gallium chromium sulfide Ga2CrS4 in I-4, no. 82, at a temperature of 300 K; ML-r2SCAN; lattice thermal conductivity κ_l in the absence of isotopic disorder: 7.6 W/(m K)
magnesium manganese oxide Mg2Mn3O8 in R3m, no. 160; ML-r2SCAN+U and HSE06; static dielectric constant κ: 11.6
Sb1 Sc1 Se3 in P21/m, no. 11, antimony self-interstitial, at the allowed chemical potentials that minimize its formation energy; ML-r2SCAN+rVV10 with HSE06 band edges (remark: further charges may be stable); defect formation energy at mid-gap: 1.92 eV
Fm-3m LiCl(100) on Pbam Ca2SnO4(101); ML-r2SCAN+rVV10 with HSE06 band edges; hole barrier from the film into the substrate: -0.66 eV
film of a-La0.9Zn0.1O1.24N0.14 on Ge; ML-r2SCAN with hybrid band edges (remark: a learned potential made the glass; this method failed a lab check); ΔE_c (barrier for electrons): 2.10 eV
As1 Cu1 Fe1 O4 in Imma, no. 74; ML-r2SCAN+U; electron effective mass m*: 0.77 m₀
thallium bismuth sulfide TlBiS3 in P21/c, no. 14, bismuth vacancy, at the allowed chemical potentials that minimize its formation energy; ML-r2SCAN with HSE06 band edges (remark: further charges may be stable); defect formation energy at mid-gap: 0.63 eV
amorphous Ge47Ga17Te20Se16; ML-r2SCAN+rVV10 (remark: a learned potential made the glass); Young's modulus (Y): 48.4 GPa
La0.5Bi0.5Sc0.25Lu0.75O3/Ba0.5Sr0.5HfO3 on PbHfO3(001); an ML model of a dielectric-dependent hybrid with spin–orbit coupling (remark: this method failed a lab check); electron barrier from the first layer into the second layer: 0.88 eV
magnesium tin oxide MgSn4O10 in P-1, no. 2; ML-r2SCAN+U and HSE06; static dielectric constant κ: 11.2
samarium silver silicide SmAgSi in P-62m, no. 189; ML-r2SCAN (remark: 4f levels left out); predicted band gap: 0.00 eV
P63/mmc PtSb(10-11) on P-3m1 SrMg2N2(0001), fit 3; ML-r2SCAN+rVV10 (remark: this method failed a lab check); work of separation (WoS): 1.56 J/m²
Ba-Sr compound Ba7Sr2 in P-31m, no. 162, (10-13) surface; an ML model of the study of adsorption in HSE06 (starting from r2SCAN+rVV10's structures); HSE06 adsorption energy of S: -3.12 eV
SrCu2SnSe4 in I-4; ML-r2SCAN; effective hole mass: 0.95 m₀
RhO2 contact to α-Ga2O3(0001); ML-r2SCAN; interfacial energy per unit area (γ_int): 1.42 J/m²
monolayer MoSi2N4/PdBi2; ML-r2SCAN+rVV10; rigid work of separation: 0.31 J/m²
K2Te in Fm-3m, Ba on K's site; ML-r2SCAN+rVV10 with HSE06 band edges (remark: further charges may be stable); (0/+1) CTL above the VBM: 2.85 eV
O3 Po1 Sn1 in Pbca, no. 61; ML-r2SCAN+U; K_0: 31.1 GPa
Y2VNiPdO10 in P4mm, neutral O vacancy, O-rich; ML-r2SCAN; E_f: 0.01 eV
Cs1 Ga6 Mg3 Sb3 Te7 in Pmn21, no. 31; ML-HSEsol; E_f: -0.61 eV per atom
HfRu contact to Ga2AsSb(001); ML-r2SCAN; interfacial energy per unit area (γ_int): 0.97 J/m²
As4 O18 P2 Sb3 in R3m, no. 160; ML-r2SCAN+rVV10; E_f: -1.56 eV per atom
Ge0.40625Si0.59375/Ge0.84375Si0.15625 interface, coherently strained to (110)-oriented GaAs; ML-HSE06 with spin–orbit coupling (remark: this method failed a lab check); electron barrier from the first layer into the second layer: 0.21 eV
Sc-Pt-Zn compound Sc4PtZn3 in P4/mmm, no. 123, neutral platinum vacancy, Pt-rich conditions; ML-r2SCAN; E_f: 3.11 eV